These calculated values have been blurred a little, so none is exact.

Approximate DFT-HSE06 predicts the complex binding energy (energy released on pairing) for neutral defects for the (S_N + Zn_Al) complex in aluminum nitride to be 5.83 eV.
The entry for the (O_P + V_P) complex in indium phosphide (remark: the host may rearrange around O_P–v_P(+2); at or just beyond a band edge in HSE06) records the approximate DFT-r2SCAN (4+/2+) transition level above the valence band as about -0.48 eV.
We report the approximate DFT-HSE06 complex binding energy (energy released on pairing) for n-type limit, EF = Ec for the (Be_Al + C_N) complex in aluminum nitride as -0.67 eV.
Based on approximate DFT-HSE06, the interfacial segregation energy relative to bulk Si0.25Ge0.75 for substitutional Pb on Ge or Si sites at the Ge/Si0.25Ge0.75(001) interface (at a coverage of 1.59 × 10¹⁴ atoms cm⁻²) (remark: the alloy is an ordered stand-in) is estimated at about -0.07 eV.
If you need the electron barrier height shift for the B-on-Si defect in atomic layer 4 (site 4, next to 4 Si atoms) of the Si/amorphous Ti0.50Si0.50 junction, sample 14, approximate r²SCAN (VASP, relaxed) gives about 0.50 eV.
Next is oxygen-vacancy-assisted migration of oxygen-site carbon in wurtzite beryllium oxide (P63mc, neutral charge state), where approximate DFT-HSE06 puts the highest transition-state energy among solute hops at about 1.5 eV.
Result for a Σ3 twist (110) grain boundary in Cu, second form, with its roomy atom taken out and its tight atom taken out, in a 3-fold cell, approximate DFT-r2SCAN level, segregation energy per defect: -0.18 eV.
In this work, the interface separation energy for cubic RuAl(110)/cubic YNi2(110) at the approximate r²SCAN+rVV10 level is 3.38 J m-2.
The predicted migration barrier ΔEm in all three dimensions (upper limit) for interstitial sulfur (S_i) diffusion in monoclinic hafnium oxide (P21/c, 2- charge state) (remark: r2SCAN's barrier changed by +0.62 eV from the smaller supercell to the larger, so it may not be converged in the cell's size; The r2SCAN search in 240 sites also met a path whose top is at only about 1.2 eV), using approximate DFT-r2SCAN, is about 4.12 eV.
